Estimated by a model fitted to DFT

Si2N2O (Cmc21), O on N's site next to a vacancy of O / surrogate HSE06 (remark: shallow levels aren't counted) / (-2/-3) level relative to the valence band maximum: 6.33 eV
HfZrO₄ (hafnium zirconium oxide) (Pc), fluorine–lithium defect pair (Fᵢ–Liᵢ), an ordered alloy / ML-predicted HSE06 (remark: shallow levels aren't counted) / (+1/0) level relative to the valence band maximum: 1.01 eV
C-type Sc₂O₃, germanium–tantalum defect pair (GeSc–TaSc) / ML-predicted HSE06 (remark: shallow levels aren't counted) / acceptor ionization energy (0/-1): 4.79 eV
anatase TiO₂, beryllium–molybdenum defect pair (BeTi–MoTi) / ML-predicted HSE06 (remark: shallow levels aren't counted) / (+3/+2) level relative to the valence band maximum: 0.59 eV